Neither calculated nor measured, every value below is a machine-learned model's estimate of what the named method would find. Some random noise has been added.

In the ML-predicted HSE06 description of a defect pair in diamond with La on the C sublattice next to O at a site normally held by C (remark: all defects neutral), the pair binding energy is 6.7 eV.
The ML-predicted HSE06 result for the neutral binding energy (referenced to the two isolated neutral defects, positive if pairing is favoured) of the first-neighbour pair formed by Ru occupying one Si site and an interstitial Mn atom in silicon is 2.1 eV.
The ML-predicted r2SCAN prediction for the interfacial dopant segregation energy of interstitial Cl at an interface site in the Ta2AlC/Si(001) stack (remark: an idealized interface) is -2.8 eV.
What does ML-predicted r2SCAN give for the interfacial dopant segregation energy of one Ni atom in an interstitial position at an interface site in the WP2/Si(111) stack (remark: an idealized interface)? -1.5 eV.
For S at an interstitial site at the junction of PtTe2 and Si(110) (remark: an idealized interface), the interface segregation energy (lowest-energy interface site minus semiconductor bulk site) expected from ML-predicted r2SCAN is about -2.2 eV.
ML-predicted HSE06 cluster binding energy (isolated neutral vacancy and dopants minus the neutral cluster) for the vacancy-dopant cluster AsNV in Si: 4.61 eV.
According to ML-predicted r2SCAN+rVV10, the interfacial work of separation for In(101) deposited over an amount of B equivalent to 1.10 ML on RuO2(110) (rutile structure) (remark: this method has passed no lab check, and failed one on pairs that react) equals 1.1 J/m².
The ML-predicted r2SCAN functional places the segregation energy per atom (most stable interface position minus a position inside the semiconductor) for the Pd_i defect placed at the amorphous HfO2-on-Si(001) interface (remark: an idealized interface; a learned potential made the glass) at 0.0 eV.
As for the Ir(111)/BaO-ended cubic perovskite-type BaSnO3(001) junction incorporating C at a dose of 2.0e14 cm^-2 (remark: this method failed a lab check: a work of adhesion's change between two substrates), the interfacial work of separation (both surfaces relaxed, impurity retained by the one that binds it more strongly) with ML-predicted r2SCAN+rVV10 comes out at about 1.60 J/m2.
The ML-predicted r2SCAN+rVV10 result for the relaxed adhesion energy (work per area to split the interface, minimized over which surface keeps the impurity) of RuAl(110) bonded to orthorhombic perovskite-type LaScO3(001) with P at a dose of 5.4e14 cm^-2 in between (remark: this method failed a lab check: a work of adhesion's change between two substrates) is 0.80 J/m2.
